Ra4Nb2O9 (space group P63/m); ML-DFT-r2SCAN; hole mass (along c) 7.3 m_e
BaGe2O2Cl2 (space group Pbcn, no. 60); ML-DFT-r2SCAN; hole mass (along c) 2.61 m_e
germanium monoxide (space group Cmcm, no. 63); ML-r2SCAN+rVV10; hole mass (along c) 0.55 m_e
KBa2AgAs2S8 (space group P21/m, no. 11); ML-r2SCAN+rVV10; hole mass (along c) 3.2 m_e
ordered Mg0.8Zn0.2Se (space group R-3m, no. 166); ML-r2SCAN+rVV10; hole mass (along c) 1.45 m_e
zirconium tungstate (space group P-3, no. 147); ML-DFT-r2SCAN; hole mass (along c) 7.0 m_e
N10H12P2O4 (space group R-3, no. 148); ML-r2SCAN+rVV10; hole mass (along c) 5.7 m_e
DyWO4Cl (space group C2/m); ML-DFT-r2SCAN; hole mass (along c) 0.49 m_e
In3H10Br3NSn (space group P21, no. 4); ML-r2SCAN+rVV10; hole mass (along c) 1.14 m_e
Cr4SiGeSe8 (space group Pnma, no. 62); ML-DFT-r2SCAN; hole mass (along c) 2.79 m_e
K2SrSnSe4 (space group I-42m, no. 121); ML-r2SCAN+rVV10; hole mass (along c) 1.94 m_e
RbS3 (space group Aea2, no. 41); ML-r2SCAN+rVV10; hole mass (along c) 2.09 m_e